Machine-learning estimates, not calculations

With estimated r²SCAN+rVV10, we obtain for a film of cubic carbon (110) on lutetium titanate (110) a work of separation W$_{sep}$ of 1.4 J m-2.
With estimated r²SCAN+rVV10, we obtain for P213 RhSi(110) on F-43m YPtSb(110) (remark: this method failed a lab check: work of separation) a work of separation W$_{sep}$ of 2.5 J m-2.
Calculations on a film of zirconium disilicide (001) on silica (100) [I$\bar{4}$2d] with estimated r²SCAN+rVV10 (remark: this method failed a lab check: work of separation) yield a work of separation W$_{sep}$ of 1.8 J m-2.
Calculations on a film of aluminum phosphate (10$\bar{1}$0) on cubic zirconia (110) with estimated r²SCAN+rVV10 yield a work of separation W$_{sep}$ of 1.3 J m-2.
Calculations on a film of indium nitride (11$\bar{2}$0) on Ca$_{4}$P$_{2}$O (101) with estimated r²SCAN+rVV10 yield a work of separation W$_{sep}$ of 1.6 J m-2.
Calculations on a film of CuAl (001) on terbium arsenide (100) with estimated r²SCAN+rVV10 yield a work of separation W$_{sep}$ of 1.7 J m-2.
With estimated r²SCAN+rVV10, we obtain for P63/mmc Tl(0001) on Pnma Ca2Ge(001) (remark: this method failed a lab check: work of separation) a work of separation W$_{sep}$ of 0.9 J m-2.
With estimated r²SCAN+rVV10, we obtain for a film of silver selenate (001) on indium nitride (10$\bar{1}$0) a work of separation W$_{sep}$ of 1.2 J m-2.
Calculations on a film of strontium (10$\bar{1}$0) on SrMg$_{2}$N$_{2}$ (0001) with estimated r²SCAN+rVV10 (remark: this method failed a lab check: work of separation) yield a work of separation W$_{sep}$ of 0.6 J m-2.
With estimated r²SCAN+rVV10, we obtain for a film of BaNbO$_{3}$ (100) on TiW (100) [bcc (100)] a work of separation W$_{sep}$ of 2.9 J m-2.
With estimated r²SCAN+rVV10, we obtain for P6/mmm La10Si8O3(10-10) on P63/mmc Ru(0001) a work of separation W$_{sep}$ of 3.4 J m-2.
Calculations on a film of vanadium aluminum carbide (0001) on cesium sulfide (100) with estimated r²SCAN+rVV10 (remark: this method failed a lab check: work of separation) yield a work of separation W$_{sep}$ of 0.6 J m-2.
With estimated r²SCAN+rVV10, we obtain for Immm Nb3B4(001) on Immm V3B4(110) a work of separation W$_{sep}$ of 4.3 J m-2.
With estimated r²SCAN+rVV10, we obtain for a film of tantalum dioxide (110) on Mn$_{2}$Au (110) a work of separation W$_{sep}$ of 1.6 J m-2.
Calculations on Pn-3m Cu2O(111) on R-3m NiCl2(0001) with estimated r²SCAN+rVV10 yield a work of separation W$_{sep}$ of 0.3 J m-2.
With estimated r²SCAN+rVV10, we obtain for Pm-3m TiRe(111) on Pm-3m ScPd3(110) a work of separation W$_{sep}$ of 4.5 J m-2.